Surrogate-model predictions

crystal & symmetry & system & method & result \\
\hline
monoclinic HfO2 & P21/c & Li on Hf's site next to interstitial Cu & estimated HSE & E$_b$ (energy released on pairing) for (Li$_\text{Hf}$–Cu$_\text{i}$)′′′′ from Li$_\text{Hf}$′′′ + Cu$_\text{i}$′ 0.27 eV \\
wurtzite GaN & P63mc & interstitial Cr next to interstitial Cu & estimated HSE & E$_b$ (energy released on pairing) for E$_F$ at the VBM -1.56 eV \\